{"formula": "Rb3Sr2UO6", "sg": "#12", "xc": "ML-r2SCAN+U shifted to the HSE06 gap", "refractive index at 589 nm": 1.83}
{"formula": "Be(NH3)2I2", "sg": "#12", "xc": "ML-r2SCAN+rVV10 shifted to the HSE06 gap", "refractive index at 589 nm": 1.84}
{"formula": "Zn3Fe4Mo6O24", "sg": "#2", "xc": "ML-r2SCAN+U shifted to the HSE06 gap", "refractive index at 589 nm": 2.28}
{"formula": "Si38H32As2", "sg": "#5", "xc": "ML-r2SCAN+rVV10 shifted to the HSE06 gap", "refractive index at 589 nm": 2.85}
{"formula": "Rb6V3Cd2HgCl18", "sg": "#225", "xc": "ML-r2SCAN+rVV10 shifted to the HSE06 gap", "refractive index at 589 nm": 1.88}
{"formula": "SrCrTeSe6", "sg": "#25", "xc": "ML-r2SCAN shifted to the HSE06 gap", "refractive index at 589 nm": 3.39}
{"formula": "K2Se", "sg": "#225", "xc": "ML-r2SCAN+rVV10 shifted to the HSE06 gap", "refractive index at 589 nm": 1.88}
{"formula": "RbSrZnBr5", "sg": "#15", "xc": "ML-r2SCAN+rVV10 shifted to the HSE06 gap", "refractive index at 589 nm": 1.75}